All results below come from a machine-learned surrogate that estimates what the named method would give; none is a calculation or measurement. Some random noise has been added.

For the Co(0001)/N-ended MoN(11-20) (δ-MoN structure) interface with a sheet density of 7.2e14 B atoms per cm² (remark: not checked against measurements), we find the ML-r2SCAN relaxed interfacial work of separation to be 2.2 J/m2.
Based on ML-r2SCAN, the separation energy per unit area (after relaxation, impurity kept on the side that minimizes the energy) for Li(110) bonded to rock salt-type ZrN(001) with B at a dose of 1.1e15 cm^-2 in between (remark: not checked against measurements) is estimated at about 1.6 J/m2.
This section concerns a layer of Tl(0001) on a substrate of sinoite-type Si2N2O(110) with 1.3e15 atoms/cm² of Cl sandwiched between them (remark: this method failed its lab check), whose impurity-modified work of separation in ML-r2SCAN+rVV10 is 0.5 J/m².
What does ML-r2SCAN+rVV10 give for the relaxed work of separation (cost per unit area of detaching the film, with the impurity on the more favourable face) of a layer of Pb(111) on a substrate of Hf-ended aluminium diboride-type HfB2(0001) with 11.8 B atoms per square nanometre sandwiched between them (remark: this method has passed no lab check, and failed one on pairs that react)? about 2.22 J/m2.
We consider an overlayer of Ir(111) on B-ended aluminium diboride-type VB2(0001) with 5.6e14 Cl atoms per square centimetre at the buried interface (remark: not checked against measurements), for which the ML-r2SCAN relaxed work of adhesion is 0.0 J/m².
Within ML-r2SCAN, the relaxed interfacial work of separation for TiN(001) bonded to rock salt-type HfC(001) with 0.40 ML of B in between (remark: not checked against measurements) comes to 1.5 J/m2.
When Cu(111) bonded to Ga2O3(010) (β-gallia structure) with 1.0e15 B atoms per square centimetre in between (remark: not checked against measurements) is treated with ML-r2SCAN, the film-substrate work of separation (including relaxation, with the impurity remaining on the surface where it is more stable) is 1.65 J/m².
Turning to V-ended cubic perovskite-type SrVO3(001) coated with Cd(0001), with C at a dose of 4.8e14 cm^-2 at the boundary (remark: not checked against measurements), the ML-r2SCAN film-substrate work of separation (including relaxation, with the impurity remaining on the surface where it is more stable) amounts to about 0.13 J/m2.
